| Compound | Space group | System | Functional | Remark | (0/-1) CTL above the VBM [eV] |
|---|---|---|---|---|---|
| ZnO | P63mc | Rh on O's site | ML-HSE06 | further charges may be stable | 2.13 |
| CaFe2O4-type strontium scandate | - | nitrogen replacing oxygen | ML-HSE06 | further charges may be stable | 1.90 |